## a-Si–P–Na–Sr–O (18.2 at.% Si, 7.7 at.% P, 5.5 at.% Na, 5.1 at.% Sr and 63.5 at.% O)
ML-DFT (r2SCAN) results
remark: a learned potential made the glass
low-frequency dielectric constant: 5.74

## a-B–O–N (42 at.% B, 48.2 at.% O and 9.9 at.% N)
ML-DFT (r2SCAN) results
remark: a learned potential made the glass
low-frequency dielectric constant: 3.89